| crystal | symmetry | case | theory | remark | result |
|---|---|---|---|---|---|
| Mn₃CdO₄ | Cmmm | - | ML-r2SCANh | - | static dielectric constant 18 |
| cubic MgAl₂O₄(110)/rhombohedral La₂GeI₂(0001) heterointerface | - | - | ML-r2SCAN+rVV10 with HSE06 band edges | - | valence offset (film less substrate) -2.8 eV |
| amorphous Co63W10B22Zr5 | - | - | ML-r2SCAN | a learned potential made the glass | density 9.8 g/cm³ |
| F-43m BeS(110) on C2/c Nb2O5(001), fit 2 | - | - | ML-r2SCAN+rVV10 with HSE06 band edges | - | valence offset (film less substrate) 2.3 eV |
| Y₄Tm₂S₉ | I4cm | - | ML-HSE06 with spin-orbit coupling where it matters, averaged at 300 K, over all directions | - | mean hole mass in HSE06 0.9 mₑ |
| Ca₄Ti₅V₄PbO₂₅ | P-1 | - | ML-HSE06 | - | estimated band gap 3.6 eV |
| Al2Ga4O9 | P63/mcm | (11-22) surface | ML-r2SCAN | - | ionization energy 6.8 eV |
| Ca solute in Pt at 800 K | - | - | ML-r2SCAN | - | free energy of segregation to grain boundaries -0.8 eV |
| C₁₆H₁₄N₂O₄Zn | P-1 | - | ML-r2SCAN+rVV10 | - | formation energy -0.3 eV per atom |
| CaP₂F₈ | C2/m | pair of Ca_P and P_Ca antisite defects, charge: 0 | ML-r2SCAN+rVV10 | - | energy to exchange two nearby atoms 2.1 eV |
| La3Cu4Ti4 | C2/m | - | ML-r2SCAN | - | plasma frequency 2.0 eV |
| K₂CuVSe₂S₂ | C2 | neutral selenium vacancy, in the selenium-rich limit | ML-r2SCAN+rVV10 | - | formation energy 2.8 eV |
| hexagonal BN(0001)/tetragonal BaSrTi₂O₆(100) [perovskite (110)] junction | - | - | ML-r2SCAN+rVV10 | this method failed a lab check | work of separation 0.4 J/m² |
| monolayer PdSe2 on In(001) | - | - | ML-r2SCAN+rVV10 | - | unrelaxed work of separation 0.7 J/m² |
| monoclinic NbTe₂(20-1)/fcc Cu(100) junction | - | - | ML-r2SCAN+rVV10 | this method failed a lab check | work of separation 1.3 J/m² |
| Al₀.₅Ga₀.₅P/AlP, coherently strained to (110)-oriented Al₀.₉₃₇₅Ga₀.₀₆₂₅P | - | - | ML-HSE06 + SOC | this method failed a lab check | hole barrier from the first layer into the second 0.3 eV |
| amorphous SiO₂/HfO₂ stack with an oxide layer whose cations are 75% thallium and 25% aluminum | - | - | ML-r2SCAN | a learned potential made the glass; this method failed a lab check; the HfO2 is largely crystalline | threshold shift -1.03 V |
| Pd₁₂As₅ (01-12) | R32 | - | ML-r2SCAN+rVV10 | - | work function 4.9 eV |
| U8VNi2Tc | Pmmm | (021) surface | ML-r2SCAN+rVV10 | - | surface energy 2.4 J/m² |
| Mn₂TeO₆ | Cm | - | ML-r2SCAN+U | - | shear modulus 54 GPa |
| Te solute in Ni at 400 K | - | - | ML-r2SCAN | - | free energy of segregation to grain boundaries -1.0 eV |
| BeGa2Te4 | P212121 | - | ML-r2SCAN+rVV10 | - | estimated band gap 1.1 eV |
| tetragonal MgF₂(101)/cubic LaMg(100) junction | - | - | ML-r2SCAN+rVV10 | this method failed a lab check | work of separation 1.0 J/m² |
| a-Te₀.₅Ti₀.₂₇Sb₀.₂₃ | - | - | ML-r2SCAN+rVV10 | a learned potential made the glass | Young's modulus 34 GPa |